Calculated results with some random noise added

We ran approximate hybrid DFT (HSE06) on the S_O-N_i complex in monoclinic hafnium oxide in P21/c (remark: S_O–N_i(+1) can rearrange into a lower defect; S_O–N_i(-1) can rearrange into a lower defect; S_O–N_i can rearrange into a lower defect; a level of S_O–N_i may be missing) and found that its transition level above valence band (+1/-1) is 3.15 eV.